Properties predicted by machine learning for known or invented materials (not first-principles results).

We ran ML-r²SCAN on ZnO(000-1) contacted by BeAu and found that its γ_int is -2.57 J m⁻².

We ran ML-r²SCAN on HfSi2 on GaSb(001) and found that its γ_int is 0.61 J m⁻².

When ScAu on β-Ga2O3(100) is calculated with ML-r²SCAN, the γ_int is -3.99 J m⁻².

We ran ML-r²SCAN on InGaP2(001) contacted by ReSi and found that its γ_int is 1.37 J m⁻².

When NiSb on 4H-SiC(000-1) is calculated with ML-r²SCAN, the γ_int is 1.52 J m⁻².

When BAs(001) contacted by TiFe2Ga is calculated with ML-r²SCAN, the γ_int is 0.96 J m⁻².

We ran ML-r²SCAN on 3C-SiC(110) contacted by V3B2 and found that its γ_int is 2.59 J m⁻².

We ran ML-r²SCAN on AlN(0001) contacted by V3Pd and found that its γ_int is 2.26 J m⁻².

When AlN(000-1) contacted by V3Pt is calculated with ML-r²SCAN, the γ_int is 2.45 J m⁻².

We ran ML-r²SCAN on GaAs(110) contacted by LuSi and found that its γ_int is -0.28 J m⁻².

When H-terminated diamond(001) contacted by HfB2 is calculated with ML-r²SCAN, the γ_int is 3.34 J m⁻².

When β-Ga2O3(001) contacted by YC2 is calculated with ML-r²SCAN, the γ_int is -1.87 J m⁻².